These calculated values have been blurred a little, so none is exact

According to approximate HSE06, Cr(i) migration in zinc-blende ZnS (q = +1, unpaired electrons: 5) has an E_m (3D) of 0.48 eV.
According to approximate r2SCAN, Sn migration by the interstitial mechanism in Si in Fd-3m (diamond-cubic, charge +2) has an E_m (3D) of 1.35 eV.